Crystal & Symmetry & System & Functional & Ionization energy [eV] \\
\hline
orthorhombic LiYOSe & Cmme, no. 67 & (023)-oriented surface, from the bulk band edges & ML-DFT (r2SCAN) & 5.08 \\
orthorhombic Sc2S3 & Fddd, no. 70 & (101)-oriented surface, from the bulk band edges & ML-hybrid DFT (HSE06) & 6.28 \\
monoclinic NiMgAgF6 & C2/c, no. 15 & (001)-oriented surface, from the bulk band edges & ML-hybrid DFT (HSE06) & 8.53 \\
monoclinic ZnCa2AsP & P21/m, no. 11 & (100)-oriented surface, from the bulk band edges & ML-DFT (r2SCAN) & 3.34 \\
hexagonal GaCa3Rb3P4 & P63mc, no. 186 & (10-10)-oriented surface, from the bulk band edges & ML-hybrid DFT (HSE06) & 2.37 \\
monoclinic GaNaP & C2/m, no. 12 & (11-1)-oriented surface, from the bulk band edges & ML-hybrid DFT (HSE06) & 3.44 \\
monoclinic V2AgLuTe4 & P21/m, no. 11 & (10-1)-oriented surface, from the bulk band edges & ML-r2SCAN+rVV10 & 4.58 \\
orthorhombic HgMg2TeSe2 & Cmc21, no. 36 & (310)-oriented surface, from the bulk band edges & ML-r2SCAN+rVV10 & 6.12 \\
tetragonal BiOS & I4/mmm, no. 139 & (101)-oriented surface, from the bulk band edges & ML-hybrid DFT (HSE06) & 4.44 \\
CaHf2O5 & C2/c & (110) surface, from the bulk band edges & ML-hybrid DFT (HSE06) & 7.43 \\
monoclinic RuYO4 & P21/c, no. 14 & (011)-oriented surface, from the bulk band edges & ML-DFT (r2SCAN) & 6.31 \\
tetragonal AlPt2Hf2Sb & I-42d, no. 122 & (110)-oriented surface, from the bulk band edges & ML-DFT (r2SCAN) & 4.50 \\
monoclinic RhAgSi2O6 & C2/c, no. 15 & (110)-oriented surface, from the bulk band edges & ML-hybrid DFT (HSE06) & 7.24 \\
rhombohedral CaPtB2O6 & R-3, no. 148 & (0001)-oriented surface, from the bulk band edges & ML-DFT (r2SCAN) & 4.14 \\
tetragonal Cd2SiO4 & I-42d, no. 122 & (101)-oriented surface, from the bulk band edges & ML-DFT (r2SCAN) & 6.39 \\
hexagonal ScSiCN & P63mc, no. 186 & (11-20)-oriented surface, from the bulk band edges & ML-DFT (r2SCAN) & 4.48 \\